{"formula": "Ca4La2MnBiN2", "sg": "P4/mmm, tetragonal", "xc": "ML-r²SCAN+rVV10", "plasma frequency ω_p [eV]": 2.10}
{"formula": "cuspidine-type Gd4Al2O9", "xc": "ML-r²SCAN, averaged at 300 K, over all directions", "avg. m_h* [mₑ]": 11.3}
{"formula": "amorphous Zr58Hf24Fe18 oxide", "xc": "ML-r²SCAN+rVV10", "remark": "a learned potential made the glass", "mass density ρ_m [g/cm^3]": 6.49}
{"formula": "PbBiAsO5 (10-13)", "sg": "P31, trigonal", "xc": "ML-r²SCAN", "surface energy γ [J/m2]": 0.47}
{"formula": "PbC2N2H7I2V", "sg": "P1", "xc": "ML-HSE06", "estimated bandgap [eV]": 2.25}
{"formula": "BaCaPdF6", "sg": "Aea2, orthorhombic", "xc": "ML-r²SCAN", "ion-clamped dielectric constant": 2.47}
{"formula": "YAl3Se6", "sg": "P-31c, trigonal", "xc": "ML-r²SCAN, quasi-harmonic to first order", "mean linear thermal expansion coefficient at 300 K from r2SCAN [ppm/K]": 12.0}
{"formula": "Nb4Al15Ru8PtRh2", "sg": "I4/mmm, tetragonal", "xc": "ML-r²SCAN", "estimated bandgap [eV]": 0.00}